formula	space group	theory	remark	result
MgYLi₆O₄	P1̄, No. 2	ML-r2SCAN	-	estimated energy band gap 0.00 eV
CaSn₃/c-BN(110)	-	ML-r2SCAN	-	interfacial energy per unit area (γ_int) 2.95 J m⁻²
amorphous Si₀.₇Zr₀.₃O₂ in contact with InP	-	ML-r2SCAN with hybrid band edges	a learned potential made the glass; this method failed a lab check	CBO (Si₀.₇Zr₀.₃O₂ minus InP) 3.67 eV
amorphous B59K23Si18 oxide	-	ML-r2SCAN+rVV10	a learned potential made the glass	tensile modulus 29.0 GPa